Estimated by a model fitted to DFT

{"formula": "baddeleyite-type hafnia", "case": "V_O–Li_Hf complex", "xc": "ML-estimated HSE06", "binding energy E_b (isolated defects minus complex) for Li_Hf^{×} + V_O^{••} → (Li_Hf-V_O)^{••} [eV]": 1.25}
{"formula": "monoclinic ZrO2", "sg": "P21/c", "case": "Be on Zr's site next to Ca on Zr's site", "xc": "ML-predicted HSE06", "remark": "shallow levels aren't counted", "(-/2-) double acceptor level above the valence band [eV]": 1.42}
{"formula": "alpha-quartz silicon dioxide", "case": "N_i–Ge_Si complex", "xc": "surrogate HSE06", "binding energy E_b (isolated defects minus complex) for Fermi level at the valence band maximum [eV]": 0.15}
{"formula": "3C-silicon carbide", "sg": "F-43m, No. 216", "case": "carbon-vacancy-assisted migration of carbon-site iron, charge state +3", "xc": "surrogate r2SCAN", "migration barrier [eV]": 6.19}
{"formula": "wurtzite GaN", "sg": "P63mc", "case": "In on Ga's site next to interstitial Cu", "xc": "estimated HSE06", "remark": "shallow levels aren't counted", "(+/-) transition level above the valence band [eV]": 3.11}
{"formula": "aluminum nitride", "case": "Si_N–In_Al complex", "xc": "ML-predicted HSE06", "binding energy E_b (isolated defects minus complex) for In_Al^{×} + Si_N^{•••••} → (In_Al-Si_N)^{•••••} [eV]": 0.99}
{"formula": "beta-gallium(III) oxide", "case": "vanadium interstitial neighboring lithium incorporated on the gallium sublattice", "xc": "ML-predicted HSE06", "binding energy E_b (isolated defects minus complex) for Li_Ga′′ + vanadium_i^{•••} → (Li_Ga-vanadium_i)^{•} [eV]": 3.68}
{"formula": "monoclinic ordered Hf0.5Zr0.5O2", "sg": "Pc, No. 7", "case": "Si_Zr–Li_Hf complex, chemically ordered alloy", "xc": "surrogate HSE06", "remark": "shallow levels aren't counted", "(0/-) acceptor level above the valence band [eV]": 1.27}